Machine-learning estimates, not calculations

monoclinic HfO₂ [P2₁/c], As diffusing interstitially, charge state +5 by surrogate r²SCAN => migration barrier 2.83 eV
zinc-blende GaAs, Mn–Zn complex (MnGa–ZnGa) by ML-predicted HSE (remark: shallow levels aren't counted) => (0/1-) thermodynamic transition level above the valence band edge 0.36 eV
HfZrO4 [Pc], Sc on Zr's site next to Y on Zr's site, an ordered alloy by ML-estimated HSE => binding energy Eb for (Sc(Zr)–Y(Zr)) (q = +2) formed from Sc(Zr) (q = +1) + Y(Zr) (q = +1) (> 0 is attractive) 0.93 eV
BN [F-43m], As on N's site next to interstitial Cu by ML-predicted HSE => binding energy Eb for neutral defects (> 0 is attractive) 0.68 eV